Estimates for ideal, clean interfaces

surrogate r²SCAN+rVV10 run on I41md TaAs(101) on Fm-3m Yb(111) finished: work of separation = 2.78 J/m²
surrogate r²SCAN+rVV10 run on hexagonal YCu₅ (10-10)/orthorhombic YGe (001) interface finished: work of separation = 2.32 J/m²